Source of all values: a machine-learned model estimating the named method's output, not calculations or measurements. Some random noise has been added.

The surrogate r2SCAN interface segregation energy for an extra Hf atom between lattice sites at the buried interface of amorphous Si0.7Ge0.3O2-covered Si(001) (remark: an idealized interface; a learned potential made the glass) is -3.6 eV.
If you need the segregation energy (final minus initial energy as the dopant leaves the semiconductor interior for the best interface site) for substitutional C in the interfacial region of Ni3Si/Ge(111) (remark: an idealized interface), surrogate r2SCAN gives -0.85 eV.
Method: surrogate r2SCAN+rVV10; property: work of separation after relaxation; structure: CuAu(101) on Ru-ended caesium chloride-type RuSi(111) with F at a dose of 1.2e15 cm^-2 between them (remark: this method has passed no lab check, and failed one on pairs that react); value: 0.8 J/m2.
The value we adopt for the surrogate r2SCAN interfacial segregation energy (energy at the preferred interface site, taking the semiconductor interior as zero) of Al on the Si sublattice at the junction of NbPt2 and Si(110) (remark: an idealized interface) is -2.0 eV.
Surrogate HSE06 | substitutional F on the Se site next to P on the Se sublattice in monolayer WSe2 | binding energy (drop in energy from two distant neutral defects to one neutral pair) | 1.72 eV
